Properties predicted by machine learning for known or invented materials:

Within ML-DFT (r2SCAN), CaAl2GeO6 (space group C2/c, no. 15) is found to have an energy spacing of the two uppermost valence bands of 0.149 eV. ZrMo2C6Se3 (space group R3m, no. 160) was studied in ML-DFT (r2SCAN), where its energy spacing of the two uppermost valence bands equals 0.133 eV. Within ML-r²SCAN+rVV10, Ba6N3ICl2 (space group P-3m1) is found to have an energy spacing of the two uppermost valence bands of 0.002 eV. K6La4S25 (space group P212121, no. 19) was studied in ML-r²SCAN+rVV10, where its energy spacing of the two uppermost valence bands equals 0.000 eV. Within ML-r²SCAN+rVV10, Na2Ag2ZrSe4 (space group C222, no. 21) is found to have an energy spacing of the two uppermost valence bands of 0.417 eV. K2Na5BeAlAs4 (space group P3m1) was studied in ML-DFT (r2SCAN), where its energy spacing of the two uppermost valence bands equals 0.005 eV. Within ML-r²SCAN+rVV10, K3Te6PF32 (space group R3, no. 146) is found to have an energy spacing of the two uppermost valence bands of 0.083 eV. Within ML-r²SCAN+rVV10, NaHoCl4 (space group P2/c) is found to have an energy spacing of the two uppermost valence bands of 0.001 eV. Within ML-r²SCAN+rVV10, Be3Bi2P4 (space group Pna21) is found to have an energy spacing of the two uppermost valence bands of 0.005 eV. Within ML-DFT (r2SCAN), MgTiMo3O12 (space group Pna21, no. 33) is found to have an energy spacing of the two uppermost valence bands of 0.000 eV. Tl2HgPdCl6 (space group I4/mmm, no. 139) was studied in ML-r²SCAN+rVV10, where its energy spacing of the two uppermost valence bands equals 0.449 eV. Within ML-r²SCAN+rVV10, RbCaSbCl6 (space group P312, no. 149) is found to have an energy spacing of the two uppermost valence bands of 1.286 eV. KLiPdS5 (space group P21/m) was studied in ML-DFT (r2SCAN), where its energy spacing of the two uppermost valence bands equals 0.033 eV. LiNbSiO5 (space group C2/c, no. 15) was studied in ML-DFT (r2SCAN), where its energy spacing of the two uppermost valence bands equals 0.037 eV. Within ML-r²SCAN+rVV10, Na2Y2ZrSe6 (space group C2/m) is found to have an energy spacing of the two uppermost valence bands of 0.002 eV. Cs4CaCd3F12 (space group Im-3m, no. 229) was studied in ML-DFT (r2SCAN), where its energy spacing of the two uppermost valence bands equals 0.003 eV. Within ML-DFT (r2SCAN), Zn2ScPaN4 (space group P2/m, no. 10) is found to have an energy spacing of the two uppermost valence bands of 0.221 eV. Within ML-DFT (r2SCAN), LiSiO(TaO4) (space group P-1, no. 2) is found to have an energy spacing of the two uppermost valence bands of 0.024 eV. Ca5OS4 (space group I4, no. 79) was studied in ML-r²SCAN+rVV10, where its energy spacing of the two uppermost valence bands equals 0.005 eV. Sr3UN4 (space group P2/c) was studied in ML-DFT (r2SCAN), where its energy spacing of the two uppermost valence bands equals 0.028 eV. Within ML-r²SCAN+rVV10, BaLu2Hf4S12 (space group P-3) is found to have an energy spacing of the two uppermost valence bands of 0.007 eV. Within ML-r²SCAN+rVV10, CsNa2YH6 (space group R3) is found to have an energy spacing of the two uppermost valence bands of 0.067 eV. CuZrSbO5 (space group Cmc21) was studied in ML-r²SCAN+rVV10, where its energy spacing of the two uppermost valence bands equals 0.014 eV. Within ML-r²SCAN+rVV10, Tl2SiSe2S (space group Pm) is found to have an energy spacing of the two uppermost valence bands of 0.163 eV. Within ML-DFT (r2SCAN), Ga3AlP4 (space group I-42m) is found to have an energy spacing of the two uppermost valence bands of 0.000 eV. Ag3AsF6 (space group P21/c, no. 14) was studied in ML-DFT (r2SCAN), where its energy spacing of the two uppermost valence bands equals 0.019 eV. Within ML-r²SCAN+rVV10, MgAl2Se4 (space group R-3m, no. 166) is found to have an energy spacing of the two uppermost valence bands of 0.001 eV. Sr5As2O2 (space group Ima2, no. 46) was studied in ML-r²SCAN+rVV10, where its energy spacing of the two uppermost valence bands equals 0.015 eV. Within ML-r²SCAN+rVV10, ordered CaSnTe1.75Se0.25 (space group I4mm, no. 107) is found to have an energy spacing of the two uppermost valence bands of 0.282 eV. Within ML-r²SCAN+rVV10, TlYGeBr6 (space group P312, no. 149) is found to have an energy spacing of the two uppermost valence bands of 0.789 eV. Within ML-DFT (r2SCAN), Ca2PaPO7 (space group Cm) is found to have an energy spacing of the two uppermost valence bands of 0.197 eV. Within ML-r²SCAN+rVV10, C14H19IO4 (space group P21, no. 4) is found to have an energy spacing of the two uppermost valence bands of 0.002 eV.